Crystal, Space group, Method, Estimated band-gap energy [eV]
VAsTe, Immm, ML-r2SCAN, 0.00